Machine-learning estimates, not calculations

estimated r²SCAN+rVV10 gives the α-W (111)/PtGe (001) interface a work per unit area to separate the interface into two free surfaces of 3.79 J/m².
estimated r²SCAN+rVV10 gives Fm-3m HfC(100) on Aea2 Si2CN4(100) (remark: this method failed a lab check: work of separation) a work per unit area to separate the interface into two free surfaces of 2.19 J/m².
estimated r²SCAN+rVV10 gives the TiTe₂ (0001)/ZrIr₃ (111) interface a work per unit area to separate the interface into two free surfaces of 1.75 J/m².
estimated r²SCAN+rVV10 gives the MnSb (101̄0)/MgAl₂O₄ (110) interface (remark: this method failed a lab check: work of separation) a work per unit area to separate the interface into two free surfaces of 1.06 J/m².
estimated r²SCAN+rVV10 predicts that Zn (0001)/Al-ended γ-LiAlO2-type LiAlO₂ (101) (remark: this method failed a lab check: a work of adhesion's change between two substrates) has a reversible work per unit area to separate the interface into two free surfaces of 0.79 J/m².
estimated r²SCAN+rVV10 predicts that the Zr₃Si (110)/MoP (0001) interface has a work per unit area to separate the interface into two free surfaces of 4.89 J/m².
estimated r²SCAN+rVV10 predicts that P42/mnm RuO2(101) on P-3m1 CaCd2P2(10-11) (remark: this method failed a lab check: work of separation) has a work per unit area to separate the interface into two free surfaces of 1.25 J/m².
estimated r²SCAN+rVV10 gives P4/nmm SrTiN2(001) on F-43m NbRuSb(100) a work per unit area to separate the interface into two free surfaces of 1.21 J/m².
estimated r²SCAN+rVV10 gives the SnSe₂ (0001)/BaTe₃ (100) interface a work per unit area to separate the interface into two free surfaces of 0.2 J/m².
estimated r²SCAN+rVV10 predicts that the ScPd₃ (111)/HgF₂ (100) interface (remark: this method failed a lab check: work of separation) has a work per unit area to separate the interface into two free surfaces of 2.92 J/m².
estimated r²SCAN+rVV10 gives the SiC (110) (F4̄3m)/Na₂HgO₂ (001) interface a work per unit area to separate the interface into two free surfaces of 0.88 J/m².
estimated r²SCAN+rVV10 predicts that the NbAs (001)/Mo₃Al₂C (100) interface has a work per unit area to separate the interface into two free surfaces of 4.67 J/m².
estimated r²SCAN+rVV10 gives Fd-3m ScNi2(110) on R-3m BaSiF6(10-10) (remark: this method failed a lab check: work of separation) a work per unit area to separate the interface into two free surfaces of 0.8 J/m².
estimated r²SCAN+rVV10 predicts that the CdBr₂ (0001) [4H polytype]/BAs (111)A interface has a work per unit area to separate the interface into two free surfaces of 0.27 J/m².
estimated r²SCAN+rVV10 predicts that Pnma IrGe(001) on P63/mmc MgMoN2(10-10) (remark: this method failed a lab check: work of separation) has a work per unit area to separate the interface into two free surfaces of 1.98 J/m².
estimated r²SCAN+rVV10 predicts that the Rb₂PtCl₆ (111)/CdBr₂ (0001) [4H polytype] interface has a work per unit area to separate the interface into two free surfaces of 0.22 J/m².
estimated r²SCAN+rVV10 gives Ce (001)/Ti-ended 211 MAX-type Ti₂AlN (0001) (remark: this method has passed no lab check, and failed one on pairs that react) a reversible work per unit area to separate the interface into two free surfaces of 2.9 J/m².
estimated r²SCAN+rVV10 gives the MoGe₂ (100)/Ag₂BaSnSe₄ (010) interface (remark: this method failed a lab check: work of separation) a work per unit area to separate the interface into two free surfaces of 1.36 J/m².
estimated r²SCAN+rVV10 predicts that the β-Co (100)/PbI₂ (0001) interface (remark: this method failed a lab check: work of separation) has a work per unit area to separate the interface into two free surfaces of 0.83 J/m².
estimated r²SCAN+rVV10 gives the NaN₃ (112̄0)/PbS (100) interface a work per unit area to separate the interface into two free surfaces of 0.29 J/m².
estimated r²SCAN+rVV10 gives the HfGe₂ (010)/As₂O₅ (100) interface (remark: this method failed a lab check: work of separation) a work per unit area to separate the interface into two free surfaces of 3.33 J/m².
estimated r²SCAN+rVV10 gives the NbIr₃ (110)/Mo (111) interface a work per unit area to separate the interface into two free surfaces of 5.98 J/m².
estimated r²SCAN+rVV10 gives the MgSe (100)/Rb₂Se (110) interface a work per unit area to separate the interface into two free surfaces of 0.47 J/m².
estimated r²SCAN+rVV10 predicts that the Ru₅Si₃ (110)/BaB₂Se₆ (001) interface (remark: this method failed a lab check: work of separation) has a work per unit area to separate the interface into two free surfaces of 1.65 J/m².
estimated r²SCAN+rVV10 predicts that the triclinic HfZrO₄ (001) [baddeleyite (001)]/trigonal La₂O₃ (011̄1) interface has a work per unit area to separate the interface into two free surfaces of 2.18 J/m².
estimated r²SCAN+rVV10 gives the Ti₃AlC₂ (0001)/SrMg₂N₂ (0001) interface (remark: this method failed a lab check: work of separation) a work per unit area to separate the interface into two free surfaces of 1.3 J/m².
estimated r²SCAN+rVV10 predicts that Pm-3m YbHg(110) on R-3m Bi4Se3(0001) has a work per unit area to separate the interface into two free surfaces of 1.23 J/m².
estimated r²SCAN+rVV10 gives the ScAl₃ (100)/Zr₅Al₃C (101̄0) interface a work per unit area to separate the interface into two free surfaces of 3.21 J/m².
estimated r²SCAN+rVV10 gives the CuTe (001)/Ba₂PbO₄ (001) interface (remark: this method failed a lab check: work of separation) a work per unit area to separate the interface into two free surfaces of 0.35 J/m².
estimated r²SCAN+rVV10 predicts that Pm-3m Ti3AlN(100) on I41/amd Sn(100) has a work per unit area to separate the interface into two free surfaces of 2.17 J/m².
estimated r²SCAN+rVV10 predicts that the Ta (110)/AgYTe₂ (101) interface (remark: this method failed a lab check: work of separation) has a work per unit area to separate the interface into two free surfaces of 2.04 J/m².
estimated r²SCAN+rVV10 predicts that the TiGe₂ (111)/NdS (100) interface has a work per unit area to separate the interface into two free surfaces of 1.17 J/m².